Rough figures, taken from calculations and perturbed at random

| compound | space group | system | theory | remark | result |
|---|---|---|---|---|---|
| diamond cubic silicon | Fd-3m | tellurium–chlorine complex (Te_Si–Cl_i) | approximate HSE06 | Te_Si–Cl_i(+3) is lower with its parts further apart; at or just beyond a band edge in HSE06 | (3+/+) defect level below the bottom of the conduction band 1.53 eV |
| α-quartz silica | - | boron–sodium complex (B_Si–Na_i) | approximate HSE06 | - | (+/0) defect level below the bottom of the conduction band 6.37 eV |
| monoclinic HfO2 | P21/c | F on O's site next to In on Hf's site | approximate HSE06 | - | (+/0) defect level below the bottom of the conduction band 4.9 eV |
| cubic indium phosphide | F-43m | oxygen–vacancy complex (O_P–V_P) | approximate HSE06 | the host may rearrange around O_P–v_P(+2); the host may rearrange around O_P–v_P(0) | (2+/0) defect level below the bottom of the conduction band 1.17 eV |